Estimates, from a fitted model

Columns: ML-estimated atomic volume [Å³ per atom]; ML-estimated melting point [K]; ML-estimated Debye temperature [kelvin]; ML-estimated linear expansion coefficient [10⁻⁶/K]; ML-estimated bulk modulus K [GPa]
RhAg₄Hf 16.75 1400 246 13.3 140
AgNi₃ 12.39 1400 344 14.0 150
Tb₃Si₂Pd₃Ru 18.47 1700 268 11.2 120
IrAgCsSe₃ 27.4 1100 137 21.0 27
B5.7Au0.3H8N2O9F2 (P21/c) 9.13 590 409 19.2 31
NdHBr₂ 24.2 1000 193 24.2 29
Ti2Rh (I4/mcm) 15.57 1700 318 9.8 160
HoNaSe₂ 25.3 1700 246 17.2 42